Machine-learning estimates, not calculations

{"formula": "fcc Co(110) on a ZrSiSe(001) substrate", "xc": "ML-predicted r2SCAN+rVV10", "separation work [J m-2]": 1.46}
{"formula": "HoS(100) on a Hf2Te(001) substrate", "xc": "ML-predicted r2SCAN+rVV10", "separation work [J m-2]": 1.09}